cubic Sr6SnO8 in Fm-3m, no. 225, substitutional Sm on the Sr site (Sm_{Sr}) by ML-r²SCAN with HSE06 band edges (remark: further charges may be stable; 4f levels left out) → transition level below conduction band (0/-1) 0.05 eV